- Si0.65625Ge0.34375/Si0.8125Ge0.1875 on GaAs(001): ML-HSE06 + spin-orbit coupling (remark: this method failed a lab check) E$_c$(second layer) - E$_c$(first layer) -0.13 eV
- MgS0.9375Te0.0625/Al0.125Ga0.875P0.5Sb0.5 on GaAs(001): ML-HSE06 + spin-orbit coupling (remark: this method failed a lab check) E$_c$(second layer) - E$_c$(first layer) -0.14 eV
- Ga$_{0.5}$In$_{0.5}$Sb/In$_{0.0625}$Al$_{0.875}$Ga$_{0.0625}$As heterostructure, pseudomorphic on InAs(001): ML-HSE06 + spin-orbit coupling (remark: this method failed a lab check) E$_c$(second layer) - E$_c$(first layer) 0.00 eV
- Ga$_{0.0625}$Al$_{0.9375}$Sb/GaSb heterostructure, pseudomorphic on InSb(110): ML-HSE06 + spin-orbit coupling (remark: this method failed a lab check) E$_c$(second layer) - E$_c$(first layer) -0.80 eV
- Hg0.0625Cd0.1875Mg0.75Se/GaAs on GaAs(001): ML-HSE06 + spin-orbit coupling (remark: this method failed a lab check) E$_c$(second layer) - E$_c$(first layer) -0.03 eV
- In$_{0.1875}$Al$_{0.6875}$Ga$_{0.125}$P/Ga$_{0.875}$In$_{0.125}$P heterostructure, pseudomorphic on GaP(001): ML-HSE06 + spin-orbit coupling (remark: this method failed a lab check) E$_c$(second layer) - E$_c$(first layer) 0.41 eV
- Al$_{0.5}$In$_{0.5}$P/Al$_{0.5}$Ga$_{0.5}$As$_{0.5}$P$_{0.5}$ heterostructure, pseudomorphic on GaAs(110): ML-HSE06 + spin-orbit coupling (remark: this method failed a lab check) E$_c$(second layer) - E$_c$(first layer) 0.12 eV
- ZnTe/Ga$_{0.125}$In$_{0.875}$P heterostructure, pseudomorphic on GaAs(001): ML-HSE06 + spin-orbit coupling (remark: this method failed a lab check) E$_c$(second layer) - E$_c$(first layer) -0.79 eV
- InP/Mg$_{0.8125}$Cd$_{0.1875}$Se heterostructure, pseudomorphic on InP(001): ML-HSE06 + spin-orbit coupling (remark: this method failed a lab check) E$_c$(second layer) - E$_c$(first layer) 0.54 eV
- In0.75Ga0.25As/In0.0625Ga0.9375Sb on In0.0625Al0.9375Sb(001): ML-HSE06 + spin-orbit coupling (remark: this method failed a lab check) E$_c$(second layer) - E$_c$(first layer) 0.77 eV
- GaAs0.375P0.625/Al0.875Ga0.125As0.625P0.375 on GaP(001): ML-HSE06 + spin-orbit coupling (remark: this method failed a lab check) E$_c$(second layer) - E$_c$(first layer) -0.49 eV
- In0.8125Ga0.1875As/InSb on CdTe(001): ML-HSE06 + spin-orbit coupling (remark: this method failed a lab check) E$_c$(second layer) - E$_c$(first layer) 0.73 eV
- Zn0.6875Cd0.3125Se/ZnSe0.75Te0.25 on Zn0.875Cd0.125Se(001): ML-HSE06 + spin-orbit coupling (remark: this method failed a lab check) E$_c$(second layer) - E$_c$(first layer) 0.39 eV
- Ge/Ge$_{0.21875}$Si$_{0.78125}$ heterostructure, pseudomorphic on GaAs(110): ML-HSE06 + spin-orbit coupling (remark: this method failed a lab check) E$_c$(second layer) - E$_c$(first layer) -0.32 eV
- Zn0.125Cd0.125Mg0.75S0.75Se0.25/In0.125Al0.875P on GaAs(001): ML-HSE06 + spin-orbit coupling (remark: this method failed a lab check) E$_c$(second layer) - E$_c$(first layer) -0.30 eV
- Ga$_{0.1875}$In$_{0.8125}$As/In$_{0.375}$Al$_{0.125}$Ga$_{0.5}$As heterostructure, pseudomorphic on InAs(001): ML-HSE06 + spin-orbit coupling (remark: this method failed a lab check) E$_c$(second layer) - E$_c$(first layer) 0.23 eV